Output of a DFT surrogate for possibly hypothetical materials (not calculations):

[ML-HSE06 + spin-orbit coupling] interface of AlGaSb (Al content 12.5%) with In₀.₂₅Al₀.₃₇₅Ga₀.₃₇₅As₀.₁₈₇₅Sb₀.₈₁₂₅ on InAs(001) (remark: this method failed a lab check): valence band offset (Al₀.₁₂₅Ga₀.₈₇₅Sb relative to In₀.₂₅Al₀.₃₇₅Ga₀.₃₇₅As₀.₁₈₇₅Sb₀.₈₁₂₅) = 0.16 eV
[ML-HSE06 + spin-orbit coupling] interface of In₀.₅₆₂₅Al₀.₂₅Ga₀.₁₈₇₅As with InAs on GaSb(001) (remark: this method failed a lab check): valence band offset (In₀.₅₆₂₅Al₀.₂₅Ga₀.₁₈₇₅As relative to InAs) = 0.01 eV
[ML-HSE06 + spin-orbit coupling] interface of In₀.₃₇₅Ga₀.₆₂₅As₀.₀₆₂₅Sb₀.₉₃₇₅ with AlAsSb (Sb content 87.5%) on GaSb(001) (remark: this method failed a lab check): valence band offset (In₀.₃₇₅Ga₀.₆₂₅As₀.₀₆₂₅Sb₀.₉₃₇₅ relative to AlAs₀.₁₂₅Sb₀.₈₇₅) = 0.60 eV
[ML-HSE06 + spin-orbit coupling] interface of GaSb with Al₀.₁₂₅Ga₀.₈₇₅As₀.₈₁₂₅Sb₀.₁₈₇₅ on InP(001) (remark: this method failed a lab check): valence band offset (GaSb relative to Al₀.₁₂₅Ga₀.₈₇₅As₀.₈₁₂₅Sb₀.₁₈₇₅) = 0.62 eV
[ML-HSE06 + spin-orbit coupling] interface of InAs with Al₀.₇₅Ga₀.₂₅As₀.₃₇₅Sb₀.₆₂₅ on AlAs₀.₇₅Sb₀.₂₅(001) (remark: this method failed a lab check): valence band offset (InAs relative to Al₀.₇₅Ga₀.₂₅As₀.₃₇₅Sb₀.₆₂₅) = -0.11 eV
[ML-HSE06 + spin-orbit coupling] interface of AlGaN (Al content 43.75%) with ZnO on ZnO(10−10) (remark: this method failed a lab check): valence band offset (Al₀.₄₃₇₅Ga₀.₅₆₂₅N relative to ZnO) = -0.23 eV
[ML-HSE06 + spin-orbit coupling] interface of InAsP (P content 81.25%) with Al₀.₅Ga₀.₅As₀.₅Sb₀.₅ on InP(001) (remark: this method failed a lab check): valence band offset (InAs₀.₁₈₇₅P₀.₈₁₂₅ relative to Al₀.₅Ga₀.₅As₀.₅Sb₀.₅) = -0.49 eV
[ML-HSE06 + spin-orbit coupling] GaAs0.75Sb0.25/Al0.6875Ga0.3125As on GaAs(001) (remark: this method failed a lab check): valence band offset (GaAs₀.₇₅Sb₀.₂₅ relative to Al₀.₆₈₇₅Ga₀.₃₁₂₅As) = 0.80 eV
[ML-HSE06 + spin-orbit coupling] interface of InGaP (In content 50%) with InAs on ZnSe(001) (remark: this method failed a lab check): valence band offset (In₀.₅Ga₀.₅P relative to InAs) = -0.82 eV
[ML-HSE06 + spin-orbit coupling] interface of HgZnSe (Hg content 68.75%) with InGaSb (In content 12.5%) on InP(001) (remark: this method failed a lab check): valence band offset (Hg₀.₆₈₇₅Zn₀.₃₁₂₅Se relative to In₀.₁₂₅Ga₀.₈₇₅Sb) = -1.06 eV
[ML-HSE06 + spin-orbit coupling] In0.4375Ga0.5625As0.75Sb0.25/In0.25Ga0.75As0.75Sb0.25 on InP(001) (remark: this method failed a lab check): valence band offset (In₀.₄₃₇₅Ga₀.₅₆₂₅As₀.₇₅Sb₀.₂₅ relative to In₀.₂₅Ga₀.₇₅As₀.₇₅Sb₀.₂₅) = 0.04 eV
[ML-HSE06 + spin-orbit coupling] Al0.8125Ga0.1875P/In0.125Ga0.875As0.5P0.5 on GaAs(001) (remark: this method failed a lab check): valence band offset (Al₀.₈₁₂₅Ga₀.₁₈₇₅P relative to In₀.₁₂₅Ga₀.₈₇₅As₀.₅P₀.₅) = -0.61 eV
[ML-HSE06 + spin-orbit coupling] interface of InAs with Hg₀.₁₈₇₅Zn₀.₀₆₂₅Cd₀.₃₁₂₅Mg₀.₄₃₇₅S₀.₇₅Se₀.₂₅ on GaAs₀.₂₅Sb₀.₇₅(001) (remark: this method failed a lab check): valence band offset (InAs relative to Hg₀.₁₈₇₅Zn₀.₀₆₂₅Cd₀.₃₁₂₅Mg₀.₄₃₇₅S₀.₇₅Se₀.₂₅) = 1.27 eV
[ML-HSE06 + spin-orbit coupling] interface of InAs with AlAsSb (Sb content 31.25%) on InP(001) (remark: this method failed a lab check): valence band offset (InAs relative to AlAs₀.₆₈₇₅Sb₀.₃₁₂₅) = 0.25 eV
[ML-HSE06 + spin-orbit coupling] InAs/In0.0625Al0.9375P0.125Sb0.875 on GaSb(001) (remark: this method failed a lab check): valence band offset (InAs relative to In₀.₀₆₂₅Al₀.₉₃₇₅P₀.₁₂₅Sb₀.₈₇₅) = -0.16 eV
[ML-HSE06 + spin-orbit coupling] interface of GaAsSb (Sb content 93.75%) with In₀.₄₃₇₅Al₀.₁₈₇₅Ga₀.₃₇₅As on InP(001) (remark: this method failed a lab check): valence band offset (GaAs₀.₀₆₂₅Sb₀.₉₃₇₅ relative to In₀.₄₃₇₅Al₀.₁₈₇₅Ga₀.₃₇₅As) = 0.89 eV
[ML-HSE06 + spin-orbit coupling] InAs0.25P0.75/GaAs on InAs(001) (remark: this method failed a lab check): valence band offset (InAs₀.₂₅P₀.₇₅ relative to GaAs) = -0.49 eV
[ML-HSE06 + spin-orbit coupling] interface of InGaAs (In content 50%) with Al₀.₆₂₅Ga₀.₃₇₅As₀.₁₈₇₅Sb₀.₈₁₂₅ on InP(001) (remark: this method failed a lab check): valence band offset (In₀.₅Ga₀.₅As relative to Al₀.₆₂₅Ga₀.₃₇₅As₀.₁₈₇₅Sb₀.₈₁₂₅) = -0.44 eV
[ML-HSE06 + spin-orbit coupling] interface of InGaSb (In content 12.5%) with InAs on In₀.₇₅Al₀.₂₅As(001) (remark: this method failed a lab check): valence band offset (In₀.₁₂₅Ga₀.₈₇₅Sb relative to InAs) = 0.72 eV
[ML-HSE06 + spin-orbit coupling] interface of InAlP (In content 75%) with InAsP (P content 81.25%) on GaAs(110) (remark: this method failed a lab check): valence band offset (In₀.₇₅Al₀.₂₅P relative to InAs₀.₁₈₇₅P₀.₈₁₂₅) = -0.38 eV
[ML-HSE06 + spin-orbit coupling] interface of InGaP (In content 6.25%) with AlGaP (Al content 31.25%) on GaP(001) (remark: this method failed a lab check): valence band offset (In₀.₀₆₂₅Ga₀.₉₃₇₅P relative to Al₀.₃₁₂₅Ga₀.₆₈₇₅P) = 0.22 eV
[ML-HSE06 + spin-orbit coupling] interface of GaAsSb (Sb content 18.75%) with GeSn (Sn content 12.5%) on GaAs₀.₄₃₇₅Sb₀.₅₆₂₅(001) (remark: this method failed a lab check): valence band offset (GaAs₀.₈₁₂₅Sb₀.₁₈₇₅ relative to Ge₀.₈₇₅Sn₀.₁₂₅) = -0.37 eV
[ML-HSE06 + spin-orbit coupling] interface of In₀.₁₂₅Ga₀.₈₇₅As₀.₁₈₇₅Sb₀.₈₁₂₅ with In₀.₇₅Al₀.₂₅As₀.₅₆₂₅Sb₀.₄₃₇₅ on InAs(001) (remark: this method failed a lab check): valence band offset (In₀.₁₂₅Ga₀.₈₇₅As₀.₁₈₇₅Sb₀.₈₁₂₅ relative to In₀.₇₅Al₀.₂₅As₀.₅₆₂₅Sb₀.₄₃₇₅) = 0.26 eV
[ML-HSE06 + spin-orbit coupling] interface of InAlAs (In content 25%) with AlGaSb (Al content 37.5%) on GaSb(001) (remark: this method failed a lab check): valence band offset (In₀.₂₅Al₀.₇₅As relative to Al₀.₃₇₅Ga₀.₆₂₅Sb) = -0.61 eV